Surrogate-model predictions

ML-predicted HSE06 predicts that Na on W's site next to interstitial N in bulk 2H-WS2 (remark: shallow levels aren't counted) has a transition level above valence band (0/-1) of 0.49 eV.

ML-HSE06 gives the nearest-neighbour pair of substitutional Al on the Hf site and Ge substituting for Hf in HfZrO4 (space group Pc) (an ordered alloy) (remark: shallow levels aren't counted) a -1/-3 level relative to the VBM of 4.32 eV.

ML-HSE06 predicts that a nearest-neighbor pair of interstitial K and interstitial H in wurtzite GaN (remark: shallow levels aren't counted) has a transition level above valence band (+2/0) of 2.3 eV.

ML-predicted HSE06 gives the Ge_Ga-Li_i complex in zinc-blende GaAs (remark: shallow levels aren't counted) a +2/0 level, VBM-referenced of 1.21 eV.

ML-HSE06 predicts that Ta on the Ga site beside a Mo_Ga substitution in β-Ga2O3 (space group C2/m) (remark: shallow levels aren't counted) has a transition level above valence band (+3/+2) of 2.4 eV.

estimated HSE06 predicts that a complex of substitutional C on the Ti site and In substituting for Ti at nearest-neighbour separation in rutile (TiO2) (remark: shallow levels aren't counted) has a -1/-3 level, VBM-referenced of 3.19 eV.

surrogate hybrid DFT (HSE06) gives C on N's site next to interstitial vanadium (V, which isn't a vacancy) in Si2N2O (space group Cmc21) (remark: shallow levels aren't counted) a transition level above valence band (0/-1) of 5.45 eV.

estimated HSE06 predicts that Cl at a site normally held by O directly beside the Mg_Sc substitutional defect in cubic Sc2O3 (remark: shallow levels aren't counted) has a (+2/0) level measured from the valence band maximum of 0.64 eV.

ML-estimated HSE06 gives substitutional calcium on the silicon sublattice next to a copper atom at an interstitial site in alpha-quartz SiO2 (space group P3221) (remark: shallow levels aren't counted) a transition level above valence band (-1/-3) of 7.44 eV.

surrogate HSE06 predicts that a Hf_O substitution next to a Zr atom occupying a Hf site in monoclinic HfO2 (remark: shallow levels aren't counted) has a ε(-2/-3) referenced to the valence band edge of 5.66 eV.

ML-HSE06 predicts that the As_N-Ti_B complex in bulk hexagonal BN (remark: shallow levels aren't counted) has a transition level above valence band (+1/0) of 2.83 eV.

estimated HSE06 predicts that Ti on Y's site next to a vacancy of Y in cubic Y2O3 (space group Ia-3) (remark: shallow levels aren't counted) has a ε(+2/+1) − E_V of 0.69 eV.